Predictions of a model fitted to DFT (not first-principles results):

[ML-hybrid DFT (HSE06)] Li4TiWO6 (space group C2): estimated E_g = 1.2 eV
[ML-evGW0] radium oxide (RaO) (space group P63mc): estimated E_g = 3.4 eV
[an ML model of an optimally tuned hybrid with spin-orbit coupling] BaLu3BeAlO8 (space group Amm2): estimated E_g = 6.1 eV
[ML-GW (G₀W₀@r2SCAN)] VCO3 (space group R-3c): estimated E_g = 3.2 eV
[ML-hybrid DFT (HSE06)] AlGa2Ba3Ge (space group Imm2): estimated E_g = 0.0 eV
[ML-hybrid DFT (HSE06)] NaPaSe2S (space group Cmcm): estimated E_g = 1.8 eV
[ML-G0W0 with spin-orbit coupling] CsPb4As3O12 (space group P63): estimated E_g = 5.2 eV
[ML-hybrid DFT (HSE06)] BiP9 (space group P21): estimated E_g = 1.6 eV
[ML-hybrid DFT (HSE06)] Al2Mg3Ge3As8 (space group I-43m): estimated E_g = 1.2 eV
[ML-hybrid DFT (HSE06)] Cu2ZnSiS4 (space group Pna21): estimated E_g = 2.9 eV
[ML-hybrid DFT (HSE06)] GaNb6Ca (space group I4/mmm): estimated E_g = 0.0 eV
[ML-evGW0] ordered Te0.75S2.25As2 (space group Ia-3): estimated E_g = 1.8 eV
[ML-DD-r2SCANH] Ca5GeO5 (space group Cm): estimated E_g = 1.6 eV
[ML-G0W0 with spin-orbit coupling] MgHg2S3 (space group I-4m2): estimated E_g = 1.6 eV
[ML-hybrid DFT (HSE06)] PdRhTe3 (space group P63mc): estimated E_g = 0.0 eV
[ML-G0W0 with spin-orbit coupling] Al3Si4Sb3 (space group C2): estimated E_g = 1.2 eV
[ML-hybrid DFT (HSE06)] B3TaO4Cl6 (space group P63/m): estimated E_g = 4.4 eV
[ML-HSE06 with spin-orbit coupling] CoGeS4 (space group C2/m): estimated E_g = 0.0 eV
[ML-DD-RSH-CAM with spin-orbit coupling] Ir4BaSe8 (space group C2/m): estimated E_g = 1.3 eV
[ML-hybrid DFT (HSE06)] ordered Sr0.5Ba0.5BiO4 (space group P-1): estimated E_g = 2.5 eV
[ML-DD-r2SCANH with spin-orbit coupling] MnSc2Gd3O10 (space group P21/m): estimated E_g = 2.1 eV
[ML-hybrid DFT (HSE06)] SnCu3F8 (space group C222): estimated E_g = 0.0 eV
[ML-hybrid DFT (HSE06)] Bi2Sr4Te2O9 (space group P-4n2): estimated E_g = 1.4 eV
[ML-hybrid DFT (HSE06)] WSn2MgO6 (space group R3): estimated E_g = 2.2 eV